Estimated by a model fitted to DFT

| formula | symmetry | case | functional | remark | result |
|---|---|---|---|---|---|
| wurtzite aluminum nitride | - | native Al interstitial neighboring a Si atom occupying an Al lattice site | estimated HSE06 hybrid DFT | shallow levels aren't counted | transition level (0/-2) below Ec 0.22 eV |
| monoclinic ZrO2 | P21/c | N on O's site next to P on Zr's site | ML-predicted HSE06 hybrid DFT | - | Eb (energy cost of separating the pair) for Fermi level at the host's own trapped hole's level 0.78 eV |
| Al2O3 | C2/m | Ta migration by the interstitial mechanism, θ-phase, charge +5 | surrogate r2SCAN meta-GGA | - | migration barrier 2.32 eV |
| hafnium oxide | Pca21 | S atom occupying an O lattice site neighboring a B atom occupying a Hf lattice site | ML-HSE06 hybrid DFT | shallow levels aren't counted | transition level (+5/+3) below Ec 4.56 eV |
| diamond cubic silicon | - | Na interstitial neighboring a Cu interstitial | ML-estimated HSE06 hybrid DFT | - | Eb (energy cost of separating the pair) for Cu_i^{0} + Na_i^{+1} → (Cu_i-Na_i)^{+1} 0.18 eV |
| SiC | P63mc | Bi migration by the vacancy mechanism, 4H, on Si's site, paired with a vacancy of Si, charge +2 | ML-r2SCAN meta-GGA | - | migration barrier 6.4 eV |
| zinc-blende gallium antimonide | - | diffusion of interstitial Se, charge state 0 | ML-estimated r2SCAN meta-GGA | - | migration barrier 0.87 eV |
| beta-Ga2O3 | C2/m | N on O's site next to interstitial Fe | ML-estimated HSE06 hybrid DFT | shallow levels aren't counted | donor level (+1/0) above Ev 2.77 eV |
| wurtzite GaN | P63mc | Al on Ga's site next to Mo on Ga's site | ML-predicted HSE06 hybrid DFT | - | Eb (energy cost of separating the pair) for Al_Ga^{0} + Mo_Ga^{+3} → (Al_Ga-Mo_Ga)^{+3} -0.16 eV |
| zinc-blende ZnS | - | diffusion of interstitial Pd, charge state +1 | ML-HSE06 hybrid DFT | - | migration barrier 0.36 eV |
| In2O3 | Ia-3 | C migration by the interstitial mechanism, bixbyite, charge +4 | surrogate HSE06 hybrid DFT | - | migration barrier 1.74 eV |
| ordered Hf0.5Zr0.5O2 | Pc | Li atom occupying a Zr lattice site neighboring a Cu atom occupying a Zr lattice site, ordered alloy | ML-estimated HSE06 hybrid DFT | shallow levels aren't counted | acceptor level (0/-1) above Ev 0.98 eV |